ML-r2SCAN+rVV10 gives LiGa$_2$(OH)$_6$Cl [P6$_3$/mcm] (remark: without LO-TO splitting) a highest-frequency Γ mode without LO–TO splitting of 3775 cm^-1.